Machine-learning estimates, not calculations

According to ML-predicted HSE06, one As atom in place of a host C atom as a nearest neighbour of the C monovacancy in 4H-SiC in P63mc has a binding energy for E_F pinned at mid-gap of 0.76 eV. According to ML-estimated HSE06, interstitial Cr next to interstitial Cu in diamond cubic Si in Fd-3m has a binding energy with pair and constituents neutral of 0.66 eV. According to ML-predicted HSE06, a single N interstitial with the Be-on-Si substitution as its nearest neighbour in hafnon (HfSiO4) has a binding energy in the neutral charge state of 4.92 eV. At the ML-estimated HSE06 level, C at a site normally held by N next to the Ca_Ga substitutional defect in wurtzite GaN in P63mc shows a complex binding energy, C_N(0) + Ca_Ga(0) → C_N–Ca_Ga(0) of 0.76 eV. At the ML-HSE06 level, mobile interstitial Bi in the +3 charge state in YOF (rhombohedral) shows an activation energy for migration of 2.19 eV. At the estimated HSE06 level, the N_S-V_S complex in 2H-MoS2 in P63/mmc shows a binding energy of the neutral pair of 0.51 eV. At the estimated r2SCAN level, C-site Ca with an adjacent C vacancy in rock-salt TaC shows a migration energy of 4.01 eV. At the estimated HSE06 level, the P_La-Re_Al pair in rhombohedral LaAlO3 (remark: shallow levels aren't counted) shows a transition level above valence band (+1/-1) of 3.83 eV. According to surrogate HSE06, a complex of the Mn_i defect and the V_Zr defect at nearest-neighbour separation in monoclinic ZrO2 has a defect-pair binding energy for v_Zr(-4) + Mn_i(0) → v_Zr–Mn_i(-4) of 1.39 eV. At the ML-HSE06 level, a C atom at an interstitial site next to a Fe_i interstitial in baddeleyite-type HfO2 shows a pair binding energy (C_i(+1) + Fe_i(+1) → C_i–Fe_i(+2)) of 0.52 eV. According to ML-estimated HSE06, substitutional C on the Si sublattice next to an extra, interstitial Mn atom in β-Si3N4 has a binding energy, neutral complex from neutral partners of 2.15 eV. According to ML-HSE06, a complex of a Mo atom occupying an Al site and a N interstitial in wurtzite AlN (remark: shallow levels aren't counted) has a transition level above valence band (-2/-3) of 5.34 eV. According to estimated HSE06, Li on Al's site next to Mg on Al's site in α-Al2O3 has an energy gain upon Li_Al(-2) + Mg_Al(-1) → Li_Al–Mg_Al(-3) of -0.99 eV. According to estimated r2SCAN, Al_i, q = +1 in TiO2 (rutile) has a diffusion barrier of 1.31 eV. At the ML-HSE06 level, Al on B's site next to Cd on B's site in bulk hexagonal BN (remark: shallow levels aren't counted) shows a -1/-3 ionization level above the VBM of 5.55 eV. According to ML-r2SCAN, interstitial F atoms, q = -1 in ZnS (zinc-blende) has a migration energy of 1.2 eV. At the ML-predicted HSE06 level, Ge at a site normally held by Zn paired with Nb on the Zn sublattice at nearest-neighbour distance in wurtzite ZnO in P63mc shows a charge-neutral pair binding energy of 0.29 eV. At the ML-HSE06 level, the -1 state of interstitial H in InGaAs2 (ordered zinc-blende) shows a migration enthalpy of 0.76 eV. According to surrogate HSE06, Ti at a site normally held by Ge adjacent to substitutional Zn on the Ge site in quartz-type GeO2 has a binding energy (Fermi level at mid-gap) of 0.18 eV. According to ML-predicted HSE06, La on Zr's site next to Ti on Zr's site in HfZrO4 in Pc (an ordered alloy) (remark: shallow levels aren't counted) has a transition level above valence band (-2/-3) of 5.31 eV. According to estimated HSE06, C substituting for O with Ga substituting for Sn as its nearest neighbour in rutile SnO2 in P42/mnm has a binding energy of the neutral pair of 3.69 eV. At the surrogate r2SCAN level, Sb migration by the interstitial mechanism in ZnTe in F-43m (zinc-blende, charge -1) shows a migration enthalpy of 0.67 eV. At the ML-estimated HSE06 level, the La_W-Ti_W pair in bulk 2H-WSe2 (remark: shallow levels aren't counted) shows a E_C − ε(-1/-2) of 0.39 eV. At the ML-predicted HSE06 level, a Ba_Si substitution paired with a Na interstitial in Si2N2O in Cmc21 shows a binding energy (attraction positive) for Ba_Si(-2) + Na_i(-1) → Ba_Si–Na_i(-3) of -0.09 eV.